Values estimated by a neural network for known or invented materials (not first-principles results)

[ML-r2SCAN+U+rVV10] titanium platinum oxide Ti3PtO8 in C2, no. 5: c_v at 298 K = 0.466 J/(g K)
[ML-r²SCAN] chromium aluminum antimonide CrAlSb in F-43m, no. 216: c_v at 298 K = 0.347 J/(g K)